ML-r2SCAN gives Cr3AlB4 [Pmmm] an absorption of a small sphere in water (700 to 1350 nm) of 4.2 μm²/μm³.
ML-r2SCAN gives TiSi2Ag5S8 [P63/mmc] an absorption of a small sphere in water (700 to 1350 nm) of 2.3 μm²/μm³.
ML-r2SCAN gives Sn₂AuMg₂ [Cm, no. 8] an absorption of a small sphere in water (700 to 1350 nm) of 4.4 μm²/μm³.
ML-r2SCAN gives SrAgSc2In [I-4m2] an absorption of a small sphere in water (700 to 1350 nm) of 7.2 μm²/μm³.